ML estimates for possibly hypothetical materials (not calculations):

Au3CoBi4 [I-42m] | ML-r2SCAN+rVV10 | modulus of rigidity (G) 14.5 GPa
CoLa4Br5 [C2/m] | ML-DFT (r2SCAN) | modulus of rigidity (G) 11.5 GPa
Fe5Nb3MgAs8 [R-3m] | ML-DFT (r2SCAN) | modulus of rigidity (G) 54 GPa
TlCoCrO4 [Pmmn] | ML-DFT (r2SCAN) | modulus of rigidity (G) 29.8 GPa
TiYS3 [Pnma] | ML-DFT (r2SCAN) | modulus of rigidity (G) 43.2 GPa
AgNiBa2C [P4/mmm] | ML-DFT (r2SCAN) | modulus of rigidity (G) 24.2 GPa
ZnSc3N [Pm-3m] | ML-DFT (r2SCAN) | modulus of rigidity (G) 92 GPa
In2PtRuMg2 [P42/nnm] | ML-DFT (r2SCAN) | modulus of rigidity (G) 53 GPa
MgHg4TeS4 [I-4] | ML-r2SCAN+rVV10 | modulus of rigidity (G) 14.1 GPa
Nb3Ga2HS6 [P-3c1] | ML-DFT (r2SCAN) | modulus of rigidity (G) 22.6 GPa
ZnTiHo [Pnma] | ML-DFT-PBEsol | modulus of rigidity (G) 33.7 GPa
HfCuAl [Pnma] | ML-DFT (r2SCAN) | modulus of rigidity (G) 78 GPa
SnCaRb2Cl6 [P21/c] | ML-r2SCAN+rVV10 | modulus of rigidity (G) 10.1 GPa
ZnIr3Sc4Ba [P4/nmm] | ML-DFT-PBEsol | modulus of rigidity (G) 29.2 GPa
AlPd4NiP [P4/mmm] | ML-DFT (r2SCAN) | modulus of rigidity (G) 77 GPa
Hf2TlCaON3 [P4/nmm] | ML-DFT (r2SCAN) | modulus of rigidity (G) 52 GPa